Estimates, from a fitted model

Columns: ML-estimated band-gap energy [eV]; ML-estimated bulk modulus [GPa]; ML-estimated formation enthalpy [eV/atom]; ML-estimated atomic volume [Å³]
RbHoTe2 2.38 30 -1.58 36
Pr2ZnO4 3.76 130 -3.15 14.3
Hg3AsCl3 (Pnma) 2.70 24 -0.56 27
Y2MgZrO6 5.51 150 -3.72 12.2
AlCl5O14 6.40 19 -0.39 14.7
Te2VCrO8 2.14 54 -1.74 13.0
BaZrS0.62Se2.38 1.38 60 -1.94 27
In2Nb2O20Sr7V2 3.17 120 -2.95 13.5
CsLaHgTe3 1.87 19 -1.17 39
Ba0.9Y0.1O 4.25 77 -2.97 20
K6Br4O 3.62 17 -1.82 33
GeIn2PbSe6 1.64 31 -0.51 27
ZnIn8Te13 1.09 28 -0.44 34
Lu2IClO2 4.84 45 -3.14 21
BaP 1.06 37 -1.18 33
AgBi2O5 (P4/ncc) 1.29 90 -0.81 14.7
(H3O)2SnF6 6.85 19 -1.76 9.9
Mg4Bi3ClO8 3.33 66 -2.11 15.1
GeS0.93Se0.07 1.57 36 -0.35 21
GaN0.9997C0.0003 (F-43m, #216) 3.26 200 -0.72 11.4
LaGeNO2 3.69 110 -2.26 14.7
calcium magnesium oxide 6.99 130 -3.18 11.6
MnGeAs2 0.85 57 -0.18 22
Ag1.6K0.4Se 0.95 39 -0.43 23
SmSeBr 2.57 29 -2.16 30
Sr0.5Ca0.5Zr4As6O24 5.05 62 -2.42 15.5
GdGa2.4Sc0.6Se6 1.83 50 -1.27 25
Mg0.81Sn0.19O 4.02 120 -2.69 11.1
ScPS0.35O3.65 4.77 120 -3.04 12.5
Ga3AgTe5 1.19 37 -0.40 30
NaAlS2 (R-3m, #166) 4.15 53 -1.49 19.1
Tl2Cu3S6O18 2.68 33 -1.29 13.8